Surrogate-model predictions for possibly hypothetical materials

ML-r2SCAN meta-GGA predicts that V at infinite dilution in hexagonal close-packed W has a heat of solution from its element of -0.24 eV. ML-r2SCAN+rVV10 with HSE06 band edges predicts that the interface between W(110) and corundum-structured Ga2O3(11−20) has an electron barrier of 0.45 eV. an ML model of a dielectric-dependent hybrid+SOC predicts that PbTiO3/PbHfO3, coherently strained to (001)-oriented SrTiO3 (remark: this method failed a lab check) has an electron barrier from the first layer into the second of 0.46 eV. ML-r2SCAN+rVV10 predicts that ordered AgGa0.5Al0.5Te2 (C2/c, #15) has a mean electron effective mass of 0.157 m_e. ML-r2SCAN meta-GGA predicts that a Ti3Ca electrode on a-HfO2 (remark: a learned potential made the glass; this method failed a lab check) has an effective work function of 3.25 eV. ML-r2SCAN+rVV10 with HSE06 band edges gives the interface between Zr(0001) and Bi2O3(−101) an electron barrier of 1.16 eV. ML-r2SCAN+rVV10 with HSE06 band edges predicts that BeS(110) grown on CaHCl(001) has a valence offset (film less substrate) of 0.25 eV. ML-r2SCAN meta-GGA predicts that the (11-1) surface of Fe3ReO8 (C2) has an ionization energy of 6.80 eV. ML-r2SCAN meta-GGA gives a crystalline RuAgC2 electrode on a-HfO2, with 4.5 O/nm² at the interface (remark: a learned potential made the glass) a unrelaxed work of separation of 2.67 J/m². ML-HSE06+SOC predicts that In0.375Ga0.625As/Zn0.6875Mg0.3125S0.125Se0.875, coherently strained to (001)-oriented Ge (remark: this method failed a lab check) has an electron barrier from the first layer into the second of 0.53 eV. an ML model of the study of adsorption in HSE06 (starting from r2SCAN+rVV10's structures) predicts that the (11-2) surface of Au3Pt3Ag6CuZn2 (P2/m, #10) has an adsorption energy of O by HSE06 of 1.64 eV. ML-r2SCAN with HSE06 band edges predicts that a PdCu contact to SiGe(100) (remark: this method failed a lab check) has an electron barrier of 0.72 eV. ML-r2SCAN meta-GGA predicts that Co2YLa3 (C2/m, #12) has a plasma frequency of 2.12 eV. ML-r2SCAN meta-GGA gives Al20BiLu11O48 (P21/m, #11) a bulk modulus of 204 GPa. ML-r2SCAN+rVV10 predicts that the (11-1) surface of SrCuInS3 (P21/m) has a surface energy of 0.63 J/m2. an ML model of the study of a defect (r2SCAN, against HSE06's band edges, with one trapped carrier's self-interaction removed) gives Ti at an interstitial site (Ti_i) in ordered Sn0.75Ge0.25O2 (Immm, #71) (remark: further charges may be stable) a defect's formation energy in mid-gap, under the growth that favours it of -0.47 eV.